Properties predicted by machine learning for possibly hypothetical materials.

Ca6 O5 S1 in C2/m, #12 (300 K) was studied in ML-r2SCAN+rVV10, where its isotopically pure lattice thermal conductivity equals 11.8 W/(m K). Within ML-r²SCAN, N2 O1 Si1 Ti1 in P2_1, #4 (300 K) is found to have an isotopically pure lattice thermal conductivity of 24.6 W/(m K). Within ML-r²SCAN, gadolinium aluminate in P-62m, #189 (300 K) is found to have an isotopically pure lattice thermal conductivity of 8.9 W/(m K). Within ML-r2SCAN+U, cobalt(II) pyrophosphate in P2_1/c, #14 (300 K) is found to have an isotopically pure lattice thermal conductivity of 2.43 W/(m K). Within ML-r2SCAN+rVV10, As3 Be1 Cd1 P1 Sn2 in I-4, #82 is found to have a mean lattice thermal conductivity with one isotope of each element at 300 K by the Boltzmann equation in r2SCAN of 13.8 W/(m K). Within ML-r²SCAN, Ag2 Hf6 O13 in C2/m, #12 (300 K) is found to have an isotopically pure lattice thermal conductivity of 2.11 W/(m K). Bi1 Mo1 O22 Sr4 V6 in P1, #1 (300 K) was studied in ML-r2SCAN+U, where its isotopically pure lattice thermal conductivity equals 1.59 W/(m K). Within ML-r2SCAN+rVV10, BaIn2Te4 in I-4 is found to have a mean lattice thermal conductivity with one isotope of each element at 300 K by the Boltzmann equation in r2SCAN of 0.82 W/(m K). Within ML-r²SCAN, Ag2 S6 Sn1 V2 in P-42m, #111 (300 K) is found to have an isotopically pure lattice thermal conductivity of 1.38 W/(m K). Within ML-r²SCAN, Ca1 Na2 O12 P4 in P2_1/c, #14 (300 K) is found to have an isotopically pure lattice thermal conductivity of 1.28 W/(m K). Within ML-r²SCAN, Ge3H11C9BrO4 in R3m, #160 is found to have a mean lattice thermal conductivity with one isotope of each element at 300 K by the Boltzmann equation in r2SCAN of 1.53 W/(m K). Within ML-r²SCAN, Ba1 Si1 Sr1 in Pm, #6 (300 K) is found to have an isotopically pure lattice thermal conductivity of 1.21 W/(m K).